Estimates for ideal, clean interfaces

With ML-r²SCAN+rVV10, we obtain for the HfIr3(100)/TiTe2(0001) interface a W_sep of 1.95 J m-2.
Calculations on the hexagonal NbN(10-12)/Mo2N(100) interface with ML-r²SCAN+rVV10 yield a W_sep of 4.05 J m-2.
Calculations on the ferroelectric orthorhombic HfO2(100)/Ge2As2Te5(0001) interface with ML-r²SCAN+rVV10 yield a W_sep of 0.43 J m-2.
Calculations on the CoSn2(110)/ThTe(100) interface with ML-r²SCAN+rVV10 yield a W_sep of 3.36 J m-2.
With ML-r²SCAN+rVV10, we obtain for P63/mmc PdTe(10-10) on P4/nmm LaCuOSe(102) (remark: this method failed a lab check: work of separation) a W_sep of 0.56 J m-2.
Calculations on Pm-3m YPd3(100) on P-3m1 AgScSe2(10-10) with ML-r²SCAN+rVV10 (remark: this method failed a lab check: work of separation) yield a W_sep of 1.76 J m-2.
Calculations on the SrHfO3(101)/tetragonal PbTiO3(100) interface with ML-r²SCAN+rVV10 yield a W_sep of 3.03 J m-2.
With ML-r²SCAN+rVV10, we obtain for the Ti3AlC2(0001)/ScPd3(100) interface a W_sep of 4.51 J m-2.
With ML-r²SCAN+rVV10, we obtain for the TiAl(110)/ZrRh3(110) interface a W_sep of 4.76 J m-2.
With ML-r²SCAN+rVV10, we obtain for the SrIn2P2(10-10)/RbHoS2(10-14) interface a W_sep of 0.6 J m-2.
With ML-r²SCAN+rVV10, we obtain for the Ca3Ti2O7(100)/hexagonal GaN(11-20) interface a W_sep of 2.35 J m-2.
Calculations on the TiRu(100)/ZrH2(112) interface with ML-r²SCAN+rVV10 yield a W_sep of 3.32 J m-2.